{"compound": "largely disordered Ti3Ni/a-SiO2 interface", "method": "ML-DFT (r2SCAN)", "remark": "a learned potential made the glass; this method failed a lab check", "EWF [eV]": 3.66}
{"compound": "a-Dy0.8Al0.2O1.5 on top of 1L-MoSe2", "method": "ML-r2SCAN with hybrid band edges", "remark": "a learned potential made the glass; this method failed a lab check; 4f levels left out", "band offset CBM(Dy0.8Al0.2O1.5) − CBM(MoSe2) [eV]": 2.92}
{"compound": "Ti4C3Te", "space_group": "R-3m", "system": "(01-12) surface", "method": "an ML model of the study of adsorption in HSE06+D4 (starting from r2SCAN's structures)", "adsorption energy ΔE_O calculated with HSE06+D4 [eV]": -0.79}
{"compound": "Cu3Ge(001)/ZrSiO4(110)", "method": "ML-r2SCAN+rVV10", "remark": "this method failed a lab check", "interface separation energy [J m-2]": 0.62}
{"compound": "CeLaTe3", "space_group": "R3m, #160", "method": "ML-DFT (r2SCAN)", "predicted VBM–CBM gap [eV]": 0.83}
{"compound": "HgZnS (Hg fraction 0.4375)/MgS heterostructure grown on GaAs(001)", "method": "ML-HSE06+SOC", "remark": "this method failed a lab check", "band offset VBM(Hg0.4375Zn0.5625S) − VBM(MgS) [eV]": 1.27}
{"compound": "Al2NdO6Sm", "space_group": "R32, #155", "method": "ML-DFT (r2SCAN)", "shear modulus G [GPa]": 123}
{"compound": "Mg2PdZr", "space_group": "I4/mmm, #139", "method": "ML-DFT (r2SCAN)", "predicted VBM–CBM gap [eV]": 0.00}
{"compound": "Mg2AsN3", "space_group": "Cc", "system": "(010) surface", "method": "ML-DFT (r2SCAN)", "ionization potential (IP) [eV]": 5.15}
{"compound": "FeMg12O13", "space_group": "R-3, #148", "method": "ML-r2SCAN+U", "K0 [GPa]": 169}
{"compound": "1L-WSSe (S side down) contacted by Sn(101)", "method": "ML-r2SCAN+rVV10 with HSE06 band edges", "remark": "this method failed a lab check", "barrier height ΦBn [eV]": 0.53}
{"compound": "As2BaTi", "space_group": "R-3, #148", "method": "ML-DFT (r2SCAN)", "shear modulus G [GPa]": 23.6}